ML-r²SCAN+rVV10 predicts that a CuTe(001) (Pmmn)/Ti$_5$Se$_4$(110) (I4/m) stack (remark: this method failed a lab check) has a separation work of 0.53 J/m².

ML-r²SCAN predicts that amorphous Fe52B23Co14Zr11 (remark: a learned potential made the glass) has a mass per unit volume of 7.30 g/cm^3.

ML-r²SCAN gives monoclinic ordered TaIrSn$_{0.5}$Si$_{0.5}$ (Pm) (evaluated at temperature T = 300 K) a lattice thermal conductivity without isotope scattering of 21.9 W m-1 K-1.

ML-r²SCAN predicts that orthorhombic Mg$_4$AlIn$_6$Ag$_5$ (Cmcm) has a bare plasma frequency ω$_{pl}$ of 5.70 eV.

ML-r²SCAN+rVV10 with HSE06 band edges gives SiC(110) (zinc blende structure) covered by CuPd(110) a barrier height Φ$_{Bn}$ of 0.79 eV.

an ML model of a learned potential predicts that amorphous Al45Si24Y21Ti10 oxynitride with 31% N has a density (d) of 3.57 g/cm^3.

ML-r²SCAN+rVV10 predicts that monoclinic Be$_2$AlSbTe$_2$(33$\bar{1}$) surface (Cc) has a surface energy per unit area of 0.63 J/m².

ML-r²SCAN+rVV10 predicts that monoclinic RbCsTeSe$_4$ (Cm) has a m$_e$* of 0.43 m_0.

ML-r²SCAN gives FrWTaO6 (Imma) a m$_h$ of 2.44 m_0.

ML-r²SCAN predicts that TiY on amorphous Al2O3 (remark: a learned potential made the glass; this method failed a lab check) has an effective workfunction Φ$_{eff}$ of 3.38 eV.

an ML model of a dielectric-dependent hybrid+SOC predicts that β-AlGaO$_3$/β-Al$_{0.5}$In$_{0.5}$GaO$_3$, (010) orientation, at the in-plane lattice constant of β-Al$_{1.25}$Ga$_{0.75}$O$_3$ (remark: this method failed a lab check) has an E$_c$(β-Al$_{0.5}$In$_{0.5}$GaO$_3$) - E$_c$(β-AlGaO$_3$) of -1.39 eV.

ML-r²SCAN predicts that melt-quenched amorphous S-P (16 at.% P, balance S) (remark: a learned potential made the glass) has a static k value of 5.40.

ML-r²SCAN+rVV10 with HSE06 band edges predicts that the Al(100)/1L MoSSe (S side down) contact (remark: this method failed a lab check) has a barrier height Φ$_{Bn}$ of 0.39 eV.

ML-r²SCAN predicts that hexagonal SrZn$_2$Ga$_3$ (P6/mmm) has a bare plasma frequency ω$_{pl}$ of 7.13 eV.

ML-r²SCAN+rVV10 with HSE06 band edges predicts that the Sn$_{\mathrm{Mg}}$ defect in tetragonal Cu$_2$MgSnS$_4$ (I$\bar{4}$) (in the growth regime where the defect forms most readily) (remark: further charges may be stable) has a formation energy (E$_F$ = E$_g$/2) of 1.02 eV.

ML-r²SCAN with HSE06 band edges predicts that interstitial O in ScBiO3 (C2/c) (in the growth that favours it most) (remark: further charges may be stable) has a formation energy (E$_F$ = E$_g$/2) of 1.21 eV.

ML-HSE06 predicts that melt-quenched amorphous SiScLaON (28.4 at.% Si, 7.8 at.% Sc, 2.7 at.% La, 38.5 at.% O and 22.6 at.% N) (remark: a learned potential made the glass) has a predicted gap with tail states of 4.28 eV.

ML-r²SCAN+rVV10 predicts that InGaS2 (Pmn21) has a modulus of elasticity in shear of 22.5 GPa.

ML-r²SCAN predicts that monoclinic Ag$_2$PtAu$_4$ (C2/m) has a predicted energy band gap of 0.00 eV.

ML-r²SCAN with HSE06 band edges predicts that N on O's site in BaRhV2O8 (P-3) (remark: further charges may be stable) has a (+/0) CTL above the VBM of 0.76 eV.

ML-r²SCAN+rVV10 predicts that P-3m1 HfSe2(0001) on P63mc InN(10-10) (remark: this method failed a lab check) has a separation work of 0.48 J/m².

ML-r²SCAN with HSE06 band edges predicts that the interface between Nb$_2$Se and 3C-SiC(110) (remark: this method failed a lab check) has a barrier height Φ$_{Bn}$ of 0.42 eV.

ML-r²SCAN gives cubic RhSbS(201) surface (P2$_1$3) a VBM depth below vacuum of 5.00 eV.

ML-r²SCAN+rVV10 predicts that melt-quenched amorphous Sb-Te-As-In (36 at.% Te, 17 at.% As and 7 at.% In, balance Sb) (remark: a learned potential made the glass) has a formation energy relative to the pure elements of 0.00 eV per atom.

ML-r²SCAN predicts that orthorhombic SrNi$_{10}$As$_6$ (Pnma) has a modulus of elasticity in shear of 48.1 GPa.

ML-HSE06+SOC gives SiGe (3.125% Ge)/AlAs$_{0.3125}$P$_{0.5}$Sb$_{0.1875}$, (110) orientation, at the in-plane lattice constant of Ge (remark: this method failed a lab check) an E$_c$(AlAs$_{0.3125}$P$_{0.5}$Sb$_{0.1875}$) - E$_c$(Si$_{0.96875}$Ge$_{0.03125}$) of 0.30 eV.

ML-r²SCAN predicts that Ta on InGaP2(110) has an interface energy of -0.35 J/m².

ML-r²SCAN with hybrid band edges gives an amorphous Be$_{0.8}$Ti$_{0.2}$O$_{1.2}$/1L WS$_2$ gate stack (remark: a learned potential made the glass; this method failed a lab check) a conduction band discontinuity (barrier for electrons) of 1.68 eV.

ML-r²SCAN+rVV10 predicts that orthorhombic NaGeNbO$_5$(011) surface (Pnma) has a VBM depth below vacuum of 6.28 eV.

ML-r²SCAN gives triclinic ordered AlSi$_{0.5}$Sn$_{0.5}$As$_3$(100) surface (P1) (from the bulk band edges) a VBM depth below vacuum of 5.16 eV.

ML-PBEsol predicts that tetragonal Rb$_5$Ti$_2$Se$_6$(120) surface (P4$_2$/m) has a surface energy per unit area of 0.20 J/m².

ML-r²SCAN predicts that hexagonal ThSbCo$_4$(11$\bar{2}$0) surface (P$\bar{6}$m2) has a WF of 3.90 eV.